Surrogate-model predictions

tetragonal TaMoN (001)/tetragonal dizirconium silicide (211) stack by ML-r2SCAN+rVV10 -> W_sep 2.46 J/m^2
tetragonal tantalum tetratelluride (100)/rhombohedral cadmium chloride (0001) stack by ML-r2SCAN+rVV10 (remark: this method failed a lab check: work of separation) -> W_sep 0.19 J/m^2
rhombohedral CuRhO2 (01-12)/tetragonal KGa3 (112) stack by ML-r2SCAN+rVV10 -> W_sep 1.6 J/m^2
cubic MgPd (100)/tetragonal chromium dioxide (100) stack by ML-r2SCAN+rVV10 -> W_sep 2.93 J/m^2
hexagonal zirconium (0001)/rhombohedral gallium fluoride (0001) stack by ML-r2SCAN+rVV10 (remark: this method failed a lab check: work of separation) -> W_sep 3.03 J/m^2
Pmn21 Cu2CdSiS4(010) on R-3m RbNdS2(0001) by ML-r2SCAN+rVV10 -> W_sep 0.27 J/m^2
hexagonal BaAg5 (11-21)/orthorhombic tantalum monoboride (010) stack by ML-r2SCAN+rVV10 -> W_sep 2.76 J/m^2
tetragonal tin dioxide (100)/triclinic Te3SeO8 (001) stack by ML-r2SCAN+rVV10 -> W_sep 0.43 J/m^2
Fd-3m TiW(100) [bcc (100)] on P63/mmc Zn(0001) by ML-r2SCAN+rVV10 -> W_sep 3 J/m^2
hexagonal PtSb (10-10)/orthorhombic barium zinc fluoride (010) stack by ML-r2SCAN+rVV10 (remark: this method failed a lab check: work of separation) -> W_sep 0.29 J/m^2
Cmcm LaRh(111) on Pm-3m ThRh3(110) by ML-r2SCAN+rVV10 -> W_sep 3.29 J/m^2
tetragonal Ta5Ge3 (101)/orthorhombic BaAg2 (011) stack by ML-r2SCAN+rVV10 -> W_sep 1.78 J/m^2
R-3m SmSI(0001) on F-43m GaAs(111)B by ML-r2SCAN+rVV10 -> W_sep 0.2 J/m^2
trigonal hafnium disulfide (0001)/hexagonal gallium nitride (10-10) stack by ML-r2SCAN+rVV10 -> W_sep 0.45 J/m^2
monoclinic niobium pentoxide (111)/orthorhombic SrCaSn (100) stack by ML-r2SCAN+rVV10 -> W_sep 1.41 J/m^2
tetragonal cobalt(II) fluoride (100)/rhombohedral CuRhO2 (10-14) stack by ML-r2SCAN+rVV10 -> W_sep 1.46 J/m^2